compound & space group & system & theory & remark & result \\
\hline
Hf(0001) on LaAlO3(10−10) (rhombohedral perovskite structure) & - & - & ML-r2SCAN+rVV10 & this method failed a lab check & work of separation 1.96 J/m² \\
Cu3In2Ga3P2S6 & I-42m & neutral Cu vacancy, Cu-rich & ML-r2SCAN meta-GGA & - & formation energy 0.44 eV \\
Rh3TlSrS2 & R-3m & (0001) surface & ML-r2SCAN+rVV10 & - & surface energy 1.03 J/m² \\
crystalline TiVN₂ electrode on a-HfO₂ & - & - & ML-r2SCAN meta-GGA & a learned potential made the glass & unrelaxed work of separation 1.68 J/m² \\
monoclinic BCu₅La₆ & C2/m & - & ML-r2SCAN meta-GGA & - & estimated band gap 0.00 eV \\
Fm-3m CaS(100) on I41/a AgTcO4(001) & - & - & ML-r2SCAN+rVV10 with HSE06 band edges & - & valence offset (film less substrate) 1.61 eV \\
trigonal BAsO₃Se & P3₁ & O diffusion via vacancies, ion charge: -2, path: the easiest & ML-r2SCAN on a learned potential's paths & - & migration barrier 0.86 eV \\
cubic Ta₂TcRh & Fm-3m & (110) surface & ML-r2SCAN meta-GGA & - & work function 4.61 eV \\
glassy In–Si–Ge–Sn–O (21.4 at.% In, 6.3 at.% Si, 4.8 at.% Ge, 4.4 at.% Sn and 63.1 at.% O) & - & - & ML-r2SCAN with HSE06's shift & a learned potential made the glass; this method failed a lab check & estimated Tauc gap 2.77 eV \\
largely disordered SbMn electrode on a-ZrO₂, interfacial oxygen 4.5 nm⁻² & - & - & ML-r2SCAN meta-GGA & a learned potential made the glass; this method failed a lab check & effective work function 4.72 eV \\
orthorhombic BaCaPb₂Se₄ & Pnma & - & ML-HSE06 with spin-orbit coupling where it matters, averaged at 300 K, over all directions & - & mean hole mass in HSE06 0.52 mₑ \\
orthorhombic TiTa₂Ru & Immm & neutral vacant Ta site, in the tantalum-rich limit & ML-r2SCAN meta-GGA & - & formation energy 3.29 eV \\